ML estimates for real and hypothetical materials:

Calculations on the (010) surface plane of orthorhombic La2SrSe4 (space group #63) (from the bulk band edges) with ML-HSE06 yield an ionization potential of 5.30 eV. Calculations on monoclinic Mg3Bi2O6 (space group #12) with ML-r2SCAN yield an orientation-averaged linear expansion coefficient α(300 K) of 11.2 10⁻⁶/K.